Values estimated by a neural network:

ML-r2SCAN run on ZnCa3RuO6 [R-3c] finished: density = 4.80 g/cm³
ML-r2SCAN+rVV10 run on CsAl2SiAs [Pnma] finished: density = 3.67 g/cm³
ML-r2SCAN run on Cs3C14 [C2/m] finished: density = 3.22 g/cm³
ML-r2SCAN+rVV10 run on KMg8Sc3Br4 [Cmcm] finished: density = 2.73 g/cm³
ML-r2SCAN run on Mg(LaH4)2 [P-4n2] finished: density = 4.30 g/cm³
ML-r2SCAN run on CdSi2P2 [R-3m] finished: density = 3.75 g/cm³
ML-r2SCAN run on CuW3S4 [P-1] finished: density = 8.99 g/cm³
ML-r2SCAN+rVV10 run on F17H19NO2S [Cc] finished: density = 1.85 g/cm³
ML-r2SCAN run on CaGeSeO6 [P-6c2] finished: density = 4.59 g/cm³
ML-r2SCAN run on NbMnRh2 [P4/mmm] finished: density = 10.0 g/cm³
ML-r2SCAN run on W2Mn5SiH2 [P4/mbm] finished: density = 10.6 g/cm³
ML-r2SCAN run on RaLa4NaTe4 [Cmcm] finished: density = 6.01 g/cm³
ML-r2SCAN+rVV10 run on Tb40Si9Sn3Ge12 [P-62m] finished: density = 8.28 g/cm³
ML-r2SCAN+rVV10 run on KNaAl2Te2S2 [P4212] finished: density = 3.30 g/cm³
ML-r2SCAN+rVV10 run on Cr3Sn2SbTe8 [C2/m] finished: density = 6.28 g/cm³
ML-HSE06+D3 run on TlRe8Te8S8Cl31 [P1] finished: density = 4.68 g/cm³